Hf3Sb/Al2O3 interface | ML-r²SCAN (remark: a learned potential made the glass; this method failed a lab check) | Φm,eff 3.73 eV
Y3Ta/ZrO2 interface | ML-r²SCAN (remark: a learned potential made the glass; this method failed a lab check) | Φm,eff 3.57 eV
CaSi/ZrO2 interface, with 7 O/nm² at the interface | ML-r²SCAN (remark: a learned potential made the glass; this method failed a lab check) | Φm,eff 3.58 eV
largely disordered BeZn/HfO2 interface | ML-r²SCAN (remark: a learned potential made the glass; this method failed a lab check) | Φm,eff 3.63 eV